| Crystal | Space group | Method | Remark | Result |
|---|---|---|---|---|
| Al3Si3AgAu | Cm | ML-r2SCAN | - | bulk modulus B0 95 GPa |
| HfGa3 on AlN(000-1) | - | ML-r2SCAN | - | interfacial energy 1.84 J m-2 |
| film of AlN(10-10) [P6_3mc] on HfO2(010) [Pbca], coincidence cell 3 | - | ML-r2SCAN+rVV10 | this method failed a lab check | work of interfacial separation 2.93 J m-2 |
| Li(110) bonded to K-terminated KMgF3(001) (cubic perovskite structure) | - | ML-r2SCAN+rVV10 with HSE06 band edges | - | φBn 2.27 eV |